ML estimates for real and hypothetical materials (not first-principles results)

ML-r2SCAN run on orthorhombic La24Sb2O41 (P222, orthorhombic) finished: low-frequency dielectric constant = 20.5
ML-r²SCAN+U and HSE06 run on SrTiCu11O9 (P1) finished: low-frequency dielectric constant = 11.8
ML-r²SCAN+D4 run on monoclinic GeH2Se3 (C2, monoclinic) finished: low-frequency dielectric constant = 7.5
ML-r2SCAN run on monoclinic CaZnAs2O7 (P2_1/c, monoclinic) finished: low-frequency dielectric constant = 9.1
ML-r²SCAN and HSE06 run on monoclinic Sr2PuNbO6 (C2/m, monoclinic) finished: low-frequency dielectric constant = 32.3
ML-r²SCAN and r²SCAN+rVV10 run on orthorhombic CaYCuSe3 (Cmcm, orthorhombic) finished: low-frequency dielectric constant = 15.7
ML-r²SCAN and r²SCAN+rVV10 run on Y4Zr2Hg4Se11S3 (Pnma) finished: low-frequency dielectric constant = 20.7
ML-r²SCAN+U and PBEsol+U run on triclinic V12Zn3GaFe6O42 (P-1, triclinic) finished: low-frequency dielectric constant = 15.6
ML-r²SCAN+U and HSE06 run on CaTeO4 (Cmmm) finished: low-frequency dielectric constant = 10.3
ML-r2SCAN run on NaBe2B3O7 (C2/c) finished: low-frequency dielectric constant = 5.51
ML-r2SCAN run on CuBe2BiS4 (Pmc21) finished: low-frequency dielectric constant = 14.2
ML-r²SCAN+rVV10 and HSE06 run on C12H14MgN4O10 (P-1) finished: low-frequency dielectric constant = 4.43
ML-r²SCAN and HSE06 run on tetragonal Pb4Ti3GeO12 (I4mm, tetragonal) finished: low-frequency dielectric constant = 57.6
ML-r²SCAN+U+rVV10 and HSE06 run on CaSn2Te3 (I4/mmm) finished: low-frequency dielectric constant = 138
ML-r2SCAN run on monoclinic WO2(SeO3) (P2_1/c, monoclinic) finished: low-frequency dielectric constant = 18.9
ML-r2SCAN run on rhombohedral Ca2ScNbO6 (R3, rhombohedral) finished: low-frequency dielectric constant = 25.4
ML-r2SCAN run on Zn3Cd2Si5Ag10Te15Se5 (Fddd) finished: low-frequency dielectric constant = 12.4
ML-HSE06 run on tetragonal Li2NiC6 (P4/mmm, tetragonal) finished: low-frequency dielectric constant = 7.8
ML-r²SCAN and r²SCAN+rVV10 run on triclinic AsOH3 (P-1, triclinic) finished: low-frequency dielectric constant = 4.81
ML-r2SCAN run on monoclinic ordered Mg1.5Zn0.5VNi3Bi3 (Cc, monoclinic) finished: low-frequency dielectric constant = 34.6
ML-r²SCANh run on monoclinic C6H18Cl2N2O2Zn (P2_1, monoclinic) finished: low-frequency dielectric constant = 4.05
ML-r2SCAN run on orthorhombic Sc2TiO5 (Pnma, orthorhombic) finished: low-frequency dielectric constant = 27.0
ML-r²SCAN+U and HSE06 run on monoclinic Fr4RhO4 (C2/m, monoclinic) finished: low-frequency dielectric constant = 11.6
ML-r²SCANh run on monoclinic LiNiO2 (P2_1/m, monoclinic) finished: low-frequency dielectric constant = 14.0
ML-r²SCANh run on GeSiTe4 (I-4) finished: low-frequency dielectric constant = 11.8
ML-r²SCAN+U and HSE06 run on orthorhombic MnInF5 (Cmcm, orthorhombic) finished: low-frequency dielectric constant = 8.1
ML-r2SCAN run on tetragonal ordered Mg0.5Cd0.5S (I-42d, tetragonal) finished: low-frequency dielectric constant = 7.5
ML-r²SCAN and r²SCAN+rVV10 run on tetragonal NaGa19Te20S8 (P-4, tetragonal) finished: low-frequency dielectric constant = 11.0
ML-r²SCAN+U and HSE06 run on rhombohedral NiV3O6 (R3, rhombohedral) finished: low-frequency dielectric constant = 17.9
ML-r²SCAN and r²SCAN+rVV10 run on Ti12H22CaSe14 (C2) finished: low-frequency dielectric constant = 24.0
ML-r2SCAN run on monoclinic Sr3In2N4 (C2/c, monoclinic) finished: low-frequency dielectric constant = 21.8
ML-r²SCAN+U and HSE06 run on TcV3O9 (Cc) finished: low-frequency dielectric constant = 12.5